Rough figures, taken from calculations and perturbed at random

{"compound": "ordered zinc-blende Si₀.₅Ge₀.₅", "system": "interstitial In diffusion, +1 charge state", "method": "approximate r²SCAN", "remark": "In r2SCAN the search met a form with two or more host atoms on other elements' sites, 1.3 eV under the path's top", "migration barrier for 3D percolation [eV]": 1.94}
{"compound": "zircon-type hafnium orthosilicate", "system": "interstitial Be diffusion, +2 charge state", "method": "approximate HSE", "migration energy barrier along the [0 0 1] direction [eV]": 0.53}
{"compound": "bulk 2H-tungsten(IV) selenide", "system": "interstitial P diffusion, neutral, unpaired electrons: 1", "method": "approximate HSE", "migration energy in the (0 0 1) plane [eV]": 2.21}
{"compound": "gallium(III) arsenide", "system": "migration of the Ge(Ga)–V(Ga) pair, -2 charge state", "method": "approximate r²SCAN", "migration barrier for 3D percolation [eV]": 1.77}